Approximate values from a learned model for materials that may not exist.

We ran ML-DFT-r2SCAN on crystalline GaRu deposited on a-ZrO2, interfacial oxygen 4.5 nm⁻² (remark: a learned potential made the glass) and found that its unrelaxed work of separation is 2.30 J/m².
When crystalline BaMoC2 deposited on a-Al2O3, interfacial oxygen 7 nm⁻² is calculated with ML-DFT-r2SCAN (remark: a learned potential made the glass), the unrelaxed work of separation is 1.97 J/m².
When crystalline IrTa on amorphous Al2O3 with 4.5 O/nm² between them is calculated with ML-DFT-r2SCAN (remark: a learned potential made the glass), the unrelaxed work of separation is 2.82 J/m².
We ran ML-DFT-r2SCAN on crystalline Ni3Tc deposited on a-ZrO2, interfacial oxygen 2 nm⁻² (remark: a learned potential made the glass) and found that its unrelaxed work of separation is 2.33 J/m².
We ran ML-DFT-r2SCAN on OsNi deposited on a-Al2O3, interfacial oxygen 4.5 nm⁻² (remark: a learned potential made the glass) and found that its unrelaxed work of separation is 1.86 J/m².
We ran ML-DFT-r2SCAN on crystalline Ti3NbN4 deposited on a-Al2O3, interfacial oxygen 4.5 nm⁻² (remark: a learned potential made the glass) and found that its unrelaxed work of separation is 3.82 J/m².
When Rh3Hf on amorphous HfSiO4 is calculated with ML-DFT-r2SCAN (remark: a learned potential made the glass), the unrelaxed work of separation is 1.49 J/m².
When NbTi deposited on a-SiO2 is calculated with ML-DFT-r2SCAN (remark: a learned potential made the glass), the unrelaxed work of separation is 3.03 J/m².
When Co3Bi deposited on a-ZrO2 is calculated with ML-DFT-r2SCAN (remark: a learned potential made the glass), the unrelaxed work of separation is 0.16 J/m².
When largely disordered ReZr deposited on a-HfO2 is calculated with ML-DFT-r2SCAN (remark: a learned potential made the glass), the unrelaxed work of separation is 4.10 J/m².
When AgCo deposited on a-HfO2, interfacial oxygen 7 nm⁻² is calculated with ML-DFT-r2SCAN (remark: a learned potential made the glass), the unrelaxed work of separation is 2.61 J/m².
When Sb3Rh deposited on a-ZrO2 is calculated with ML-DFT-r2SCAN (remark: a learned potential made the glass), the unrelaxed work of separation is 0.22 J/m².
When NbHf on amorphous SiO2 is calculated with ML-DFT-r2SCAN (remark: a learned potential made the glass), the unrelaxed work of separation is 3.00 J/m².
We ran ML-DFT-r2SCAN on GaTa deposited on a-HfO2, interfacial oxygen 7 nm⁻² (remark: a learned potential made the glass) and found that its unrelaxed work of separation is 2.82 J/m².
When crystalline Nb3Au deposited on a-ZrO2, interfacial oxygen 4.5 nm⁻² is calculated with ML-DFT-r2SCAN (remark: a learned potential made the glass), the unrelaxed work of separation is 3.30 J/m².
When crystalline Ti3Y deposited on a-ZrO2 is calculated with ML-DFT-r2SCAN (remark: a learned potential made the glass), the unrelaxed work of separation is 4.89 J/m².
We ran ML-DFT-r2SCAN on largely disordered NiTa deposited on a-HfSiO4 (remark: a learned potential made the glass) and found that its unrelaxed work of separation is 2.49 J/m².
We ran ML-DFT-r2SCAN on FeNb on amorphous ZrO2 (remark: a learned potential made the glass) and found that its unrelaxed work of separation is 3.20 J/m².
When Mo3Ca on amorphous ZrO2 is calculated with ML-DFT-r2SCAN (remark: a learned potential made the glass), the unrelaxed work of separation is 2.91 J/m².
When Rh3Pd deposited on a-ZrO2 is calculated with ML-DFT-r2SCAN (remark: a learned potential made the glass), the unrelaxed work of separation is 1.53 J/m².
When Cu3Ta deposited on a-Al2O3, interfacial oxygen 7 nm⁻² is calculated with ML-DFT-r2SCAN (remark: a learned potential made the glass), the unrelaxed work of separation is 2.51 J/m².
We ran ML-DFT-r2SCAN on BeTc deposited on a-SiO2 (remark: a learned potential made the glass) and found that its unrelaxed work of separation is 1.74 J/m².
We ran ML-DFT-r2SCAN on Si3Lu on amorphous Al2O3 (remark: a learned potential made the glass) and found that its unrelaxed work of separation is 1.69 J/m².
When Mo3Sc deposited on a-Al2O3, interfacial oxygen 7 nm⁻² is calculated with ML-DFT-r2SCAN (remark: a learned potential made the glass), the unrelaxed work of separation is 2.74 J/m².